compound	space group	theory	hole effective mass [mₑ]
Ti3Sn2O10	Pbcn	ML-r2SCAN	2.6
C6H16N2O7P2Zn	P-1	ML-r2SCAN+rVV10	10
FrCsRb2Sn2Cl8	F222	ML-r2SCAN+rVV10	0.5
C30H30HgN4	P-1	ML-r2SCAN+rVV10	8
KAlSi2S6	I4/mcm	ML-r2SCAN+rVV10	2.3
BaGe2F6	C2/m	ML-r2SCAN+rVV10	2.8
RbAuTe3	C2/c	ML-r2SCAN+rVV10	0.6
CsLi2N3O7	C222_1	ML-r2SCAN+U	14